Surrogate-model predictions

Crystal & Method & Remark & Ideal work of separation (W_sep) [J/m²] \\
\hline
P6/mmm MgB2(0001) on P-3c1 Mg4Nb2O9(0001) & estimated r2SCAN+rVV10 & this method failed a lab check: work of separation & 0.68 \\
Zr5Ge3(10-10) [P63/mcm] grown on CsS(011) [Immm] & estimated r2SCAN+rVV10 & this method failed a lab check: work of separation & 1.91 \\